Estimates, from a fitted model

For each compound: ML-estimated volume per atom [Å³]; ML-estimated bulk modulus [GPa]; ML-estimated highest optical phonon frequency [cm⁻¹]; ML-estimated thermal conductivity k [W m⁻¹ K⁻¹]
Hg₃Sb₂F₁₂ 15.3 36.5 510 0.62
C₄BrF 15.9 10.2 2000 2.72
NiPdPt₂O₆ 11.0 197 660 10.2
Ba₃Zr₃Al₂O₁₂ 13.8 144 810 3.18
H₂K₂O₅Te 13.4 37.3 2000 1.43
Cs2RbTlF6 (Fm-3m) 21 29.8 460 0.95
K₃PWO₇ 15.5 39.0 1200 1.13
Er₀.₁Pr₀.₉FeO₃ 12.0 175 650 4.29